ML-r2SCAN predicts that a (110)-oriented Y2MgIn2 surface (P4/mbm, #127) has an electron work function of 3.7 eV.
ML-r2SCAN+rVV10 with HSE06 band edges gives a Rh (111)/La2SiO5 (100) stack a φ_Bn of 3.2 eV.
ML-r2SCAN predicts that Ba2SrAg6 (P6/mmm, #191) has an E_f of -0.3 eV per atom.
ML-r2SCAN+rVV10 predicts that amorphous In9Ge4Se74Ga13 (remark: a learned potential made the glass) has a Young's modulus E of 21 GPa.
ML-r2SCAN+rVV10 with HSE06 band edges gives Pm-3m NdZn(110) on I4/mmm Bi2O2Se(112) (remark: this method failed a lab check; 4f levels left out) a φ_Bn of -0.6 eV.
ML-r2SCAN gives NaSn2(AsO4)3 (R-3c, #167) (temperature: 300) a directionally averaged lattice thermal conductivity κ_l at 300 K for a monoisotopic composition (Peierls–Boltzmann equation, r2SCAN) of 2.0 W/(m K).
ML-r2SCAN gives the largely disordered PbTi/amorphous ZrO2 interface (remark: a learned potential made the glass) a W_sep (unrelaxed) of 1.9 J/m^2.
ML-r2SCAN+rVV10 gives Bi(0001) on BaWO4(001) (scheelite structure) (remark: this method failed a lab check) a work of separation of 0.3 J/m^2.
ML-r2SCAN on a learned potential's paths gives N hopping between interstitial positions in Y4SnSbN (Cmcm, #63) (path: the easiest) a migration energy ΔE_m of 1.1 eV.
ML-r2SCAN gives a (212)-oriented Sc2PdAu surface (P4/mmm, #123) a surface energy of 1.4 J/m^2.
ML-r2SCAN with HSE06 band edges predicts that interstitial Pt in Ge(SO3)2 (P21/c) (in the growth that favours it most) (remark: further charges may be stable) has a midgap formation energy of 3.5 eV.
ML-r2SCAN predicts that ZnInGaCoSe2S3 (P1, #1) has a bulk modulus B_0 of 48 GPa.
ML-r2SCAN+rVV10 with HSE06 band edges gives the Pb (100)/single-layer ZrNCl contact (remark: this method failed a lab check) a φ_Bn of 0.2 eV.
ML-r2SCAN predicts that CaIr4Si2 (P42/mnm) has a bulk modulus B_0 of 224 GPa.
ML-r2SCAN+rVV10 with HSE06 band edges predicts that hexagonal MoS2 (0001) with a MgIn2S4 (100) overlayer has a barrier height for holes going from the film to the substrate of -1.9 eV.
ML-r2SCAN predicts that amorphous Ca0.78Ti0.14Cu0.08 (remark: a learned potential made the glass; the modulus is about 15% above a fully relaxed glass's) has a Young's modulus E of 19 GPa.
ML-r2SCAN gives a Nb3Rh contact to AlAs (001) an interfacial energy per unit area (γ_int) of 0.8 J/m^2.
ML-r2SCAN predicts that YPt2Al (Imm2, #44) has an ω_p of 4.3 eV.
ML-HSE06 predicts that Mg4NbZnIr2Rh2 (P3m1, #156) has an estimated E_g of 0.0 eV.
ML-r2SCAN+rVV10 with HSE06 band edges predicts that YSb (100)/SrO (100) (remark: this method failed a lab check) has a φ_Bn of 1.8 eV.
ML-r2SCAN+rVV10 with HSE06 band edges predicts that antisite S on the Se sublattice (S_Se) in ordered CdS0.25Se0.75 (R32, #155) (in the growth that favours it most) (remark: further charges may be stable) has a midgap formation energy of 0.0 eV.
ML-r2SCAN, averaged at 300 K, over all directions predicts that GePo7O16 (Cm) has an average hole effective mass of 4 mₑ.
ML-r2SCAN+rVV10 with HSE06 band edges predicts that an interstitial Au atom (Au_i) in ordered Mg0.25Cd0.25Zn0.5Te (I-42m, #121) (in the growth that favours it most) (remark: further charges may be stable) has a midgap formation energy of 1.5 eV.
an ML model of a dielectric-dependent hybrid+SOC predicts that the junction between SrSnxTi1−xO3 (x = 0.25) and SrxPb1−xTiO3 (x = 0.5), coherently strained to (001)-oriented KTa0.75Nb0.25O3 (remark: this method failed a lab check) has a barrier height for holes going from the first layer to the second layer of -1.0 eV.